Machine-learning estimates, not calculations

[surrogate r²SCAN+rVV10] Pm-3m ThRh3(110) on P63/mmc AgCoO2(10-10) (remark: this method failed a lab check: work of separation): work of separation = 2.6 J/m²
[surrogate r²SCAN+rVV10] copper dialuminide (110) [I4/mcm] grown on SrAg5 (0001) [P6/mmm]: work of separation = 2.1 J/m²
[surrogate r²SCAN+rVV10] Hf3AlN (001) [Cmcm] grown on terbium (10-10) [P63/mmc]: work of separation = 2.8 J/m²
[surrogate r²SCAN+rVV10] scandium disilicate (110) (thortveitite structure) with a zirconium (0001) overlayer (remark: this method failed a lab check: a work of adhesion's change between two substrates): work of separation = 1.6 J/m²
[surrogate r²SCAN+rVV10] Fm-3m ErAs(100) on Fd-3m LaNi2(110): work of separation = 2 J/m²
[surrogate r²SCAN+rVV10] copper (110) [Fm-3m] grown on gallium phosphide (111)B [F-43m] (remark: this method failed a lab check: work of separation): work of separation = 2.3 J/m²
[surrogate r²SCAN+rVV10] Fm-3m GeTe(111) on Fm-3m PbS(100): work of separation = 0.4 J/m²
[surrogate r²SCAN+rVV10] iron diarsenide (101) [Pnnm] grown on barium titanate (11-20) [R3m]: work of separation = 0.9 J/m²
[surrogate r²SCAN+rVV10] Zr3AlN (001) [Cmcm] grown on ceria (111) [Fm-3m] (remark: this method failed a lab check: work of separation): work of separation = 2.8 J/m²
[surrogate r²SCAN+rVV10] Fm-3m TiC(100) on Pm-3m TbHg(110): work of separation = 2.4 J/m²
[surrogate r²SCAN+rVV10] Sc3InN (110) [Pm-3m] grown on actinium oxybromide (001) [P4/nmm] (remark: this method failed a lab check: work of separation): work of separation = 0.5 J/m²
[surrogate r²SCAN+rVV10] strontium molybdate (101) [I41/a] grown on silica (01-11) [P3221]: work of separation = 0.7 J/m²
[surrogate r²SCAN+rVV10] ditantalum boride (101) [I4/mcm] grown on ZrRh3 (100) [Pm-3m]: work of separation = 5.4 J/m²
[surrogate r²SCAN+rVV10] lead tungstate (001) (scheelite structure) with a CuPd (110) overlayer (remark: this method failed a lab check: a work of adhesion's change between two substrates): work of separation = 0.9 J/m²
[surrogate r²SCAN+rVV10] P63/mmc NiSb(10-11) on Fm-3m TaN(100): work of separation = 2.3 J/m²
[surrogate r²SCAN+rVV10] Al(111) on BaO-ended BaTiO3(001) (cubic perovskite structure) (remark: this method failed a lab check: a work of adhesion's change between two substrates): work of separation = 0.6 J/m²
[surrogate r²SCAN+rVV10] Ba2HfS4 (101) [I4/mmm] grown on BaMg2Bi2 (0001) [P-3m1]: work of separation = 0.8 J/m²
[surrogate r²SCAN+rVV10] Sc3InN (110) [Pm-3m] grown on tin dioxide (101) [P42/mnm] (remark: this method failed a lab check: work of separation): work of separation = 4 J/m²
[surrogate r²SCAN+rVV10] magnesium sulfide (100) [Fm-3m] grown on CaO2H2 (0001) [P-3m1]: work of separation = 0.3 J/m²
[surrogate r²SCAN+rVV10] Al(111) on Pd2Si(0001) (Fe2P structure) (remark: this method has passed no lab check, and failed one on pairs that react): work of separation = 2.8 J/m²
[surrogate r²SCAN+rVV10] iridium oxide (100) [P42/mnm] grown on lanthanum phosphide (100) [Fm-3m] (remark: this method failed a lab check: work of separation): work of separation = 2.2 J/m²
[surrogate r²SCAN+rVV10] Pd2B (010) [Pnnm] grown on ZrPtGe (001) [Pnma]: work of separation = 2.9 J/m²
[surrogate r²SCAN+rVV10] P63/mmc NiAs(10-10) on Pm-3m YPt3(110): work of separation = 2.9 J/m²
[surrogate r²SCAN+rVV10] NbIr (100) [P4/mmm] grown on MgAg (110) [Pm-3m]: work of separation = 3.3 J/m²